Output of a DFT surrogate for real and hypothetical materials

We ran ML-r2SCAN+rVV10 with HSE06 band edges on the Pt(111)/Mg-terminated KMgF₃(001) interface and found that its electron barrier is 5.72 eV. We ran ML-r2SCAN+rVV10 with HSE06 band edges on the Ga(010)/Zr-terminated SrZrO₃(101) interface and found that its electron barrier is 1.84 eV. When the Zr(0001)/WO₃(001) interface is calculated with ML-r2SCAN+rVV10 with HSE06 band edges, the electron barrier is 0.06 eV. When the Au(111)/Hf-terminated SrHfO₃(010) interface is calculated with ML-r2SCAN+rVV10 with HSE06 band edges, the electron barrier is 3.30 eV. We ran ML-r2SCAN+rVV10 with HSE06 band edges on the Zn(0001)/CaWO₄(001) interface and found that its electron barrier is 1.05 eV. We ran ML-r2SCAN+rVV10 with HSE06 band edges on the TiAl(101)/PbF₂(111) interface and found that its electron barrier is 1.94 eV. We ran ML-r2SCAN+rVV10 with HSE06 band edges on In(101) on Al-ended LiAlO2(101) (γ-LiAlO2 structure) and found that its electron barrier is 2.76 eV. When the Ag(111)/Mg₂SiO₄(100) interface is calculated with ML-r2SCAN+rVV10 with HSE06 band edges, the electron barrier is 3.73 eV. We ran ML-r2SCAN+rVV10 with HSE06 band edges on Al(001) on CaSnO3(001) (orthorhombic perovskite structure) and found that its electron barrier is 0.12 eV. We ran ML-r2SCAN+rVV10 with HSE06 band edges on the CuPd(110)/CaWO₄(112) interface and found that its electron barrier is 1.68 eV. We ran ML-r2SCAN+rVV10 with HSE06 band edges on the Ir(001)/BAs(110) interface and found that its electron barrier is 1.56 eV. We ran ML-r2SCAN+rVV10 with HSE06 band edges on Co(0001) on YOF(0001) (rhombohedral oxyfluoride structure) and found that its electron barrier is 3.08 eV.